Predictions of a model fitted to DFT for materials that may not exist:

largely disordered Zn3Ir on amorphous ZrO2 with 4.5 O/nm² between them was studied in ML-r2SCAN meta-GGA (remark: a learned potential made the glass), where its rigid work of separation equals 3.07 J/m2.
Within ML-r2SCAN meta-GGA, the Ca3V–amorphous Al2O3 interface, with 2 O/nm² at the interface (remark: a learned potential made the glass) is found to have a rigid work of separation of 2.91 J/m2.
the crystalline Cd–amorphous Al2O3 interface, with 2 O/nm² at the interface was studied in ML-r2SCAN meta-GGA (remark: a learned potential made the glass), where its rigid work of separation equals 1.96 J/m2.
Within ML-r2SCAN meta-GGA, the Ti3Ni–amorphous HfO2 interface (remark: a learned potential made the glass) is found to have a rigid work of separation of 3.81 J/m2.
the Mo–amorphous HfSiO4 interface was studied in ML-r2SCAN meta-GGA (remark: a learned potential made the glass), where its rigid work of separation equals 1.69 J/m2.
Within ML-r2SCAN meta-GGA, the In3Zr–amorphous ZrO2 interface, with 4.5 O/nm² at the interface (remark: a learned potential made the glass) is found to have a rigid work of separation of 3.13 J/m2.
the BaLa–amorphous HfO2 interface, with 7 O/nm² at the interface was studied in ML-r2SCAN meta-GGA (remark: a learned potential made the glass), where its rigid work of separation equals 3.06 J/m2.
the Ni3Os–amorphous SiO2 interface was studied in ML-r2SCAN meta-GGA (remark: a learned potential made the glass), where its rigid work of separation equals 0.75 J/m2.
the TcSr–amorphous SiO2 interface was studied in ML-r2SCAN meta-GGA (remark: a learned potential made the glass), where its rigid work of separation equals 2.37 J/m2.
Within ML-r2SCAN meta-GGA, largely disordered NiTa on amorphous Al2O3 with 4.5 O/nm² between them (remark: a learned potential made the glass) is found to have a rigid work of separation of 2.66 J/m2.
the crystalline PdV–amorphous HfSiO4 interface, with 2 O/nm² at the interface was studied in ML-r2SCAN meta-GGA (remark: a learned potential made the glass), where its rigid work of separation equals 1.68 J/m2.
Within ML-r2SCAN meta-GGA, crystalline Ni3Ir on amorphous HfSiO4 with 7 O/nm² between them (remark: a learned potential made the glass) is found to have a rigid work of separation of 1.10 J/m2.
the crystalline Nb3Re–amorphous Al2O3 interface was studied in ML-r2SCAN meta-GGA (remark: a learned potential made the glass), where its rigid work of separation equals 3.09 J/m2.
Within ML-r2SCAN meta-GGA, the largely disordered BeW–amorphous HfSiO4 interface (remark: a learned potential made the glass) is found to have a rigid work of separation of 2.29 J/m2.
the BiPb–amorphous HfSiO4 interface was studied in ML-r2SCAN meta-GGA (remark: a learned potential made the glass), where its rigid work of separation equals 0.15 J/m2.
Within ML-r2SCAN meta-GGA, the Ga3Cr–amorphous Al2O3 interface (remark: a learned potential made the glass) is found to have a rigid work of separation of 0.65 J/m2.